Compound; Functional; Remark; Energy of formation from the elements [eV per atom]
amorphous (ZrO2)0.864(Nb2O5)0.136; ML-r2SCAN+rVV10; a learned potential made the glass; -3.45